Estimates, from a fitted model

For each compound: ML-estimated atomic volume [Å³]; ML-estimated Knoop hardness [GPa]; ML-estimated shear modulus [GPa]
ErGaGe = 19.83 3.14 46.0
C10Cl2H8MnY2 = 12.50 2.13 12.2
Al12Er5Fe4In5Pb6 = 20.3 3.36 38.3
tetragonal Bi2Eu2F2OTi2 [#139] = 20.1 3.75 32.9
Al11I11S = 32.8 1.12 9.8
hexagonal HNZn [#175] = 11.58 3.94 29.5
CuSbTe = 26.5 2.67 21.5
AsK3Nb2S11 = 24.8 1.29 11.3
Cl4La2S = 26.0 1.59 20.6
Y4OsGa = 25.5 3.88 33.9
Cr2H8O7V2 = 8.68 4.52 37.0
Ir4Y11 = 26.6 2.74 20.9
Mo2Na6O25W6 = 12.96 3.73 28.4
Mn2O = 11.64 7.1 63
AuRb5Te2 = 44.6 0.437 6.6
Co0.004Ga1.996GeO5 = 11.72 8.5 65
orthorhombic Br4Cs3CuNO3 [#62] = 29.2 0.92 5.6
K2LiAl6F21 = 11.86 3.87 43.0
Cr2Ni0.94Zn0.06H4O9 = 10.75 3.37 24.4
CeO0.15Te0.85 = 30.2 2.64 28.0
Be3P2 = 12.79 9.0 75
cubic CuMg [#221] = 15.46 1.26 31.9
ErIn0.9Sn0.1Ag2 = 20.5 2.09 29.1
BaCa3La2O12Sb2 = 14.31 6.5 65